Predictions of a model fitted to DFT (not simulated directly).

We ran ML-r2SCAN with hybrid band edges, after melting in r2SCAN on the interface between a-Hf0.7Al0.3O1.85 and InGaAs2 (remark: this method failed a lab check) and found that its conduction band offset E_c(Hf0.7Al0.3O1.85) − E_c(InGaAs2) is 3.02 eV.